Surrogate-model predictions

Compound & System & Theory & Remark & Thermodynamic charge transition level (-3/-4) from the valence band [eV] \\
\hline
monoclinic HfO2 & vacant Hf site beside Fe substituting for Hf & ML-HSE06 & shallow levels aren't counted & 2.4 \\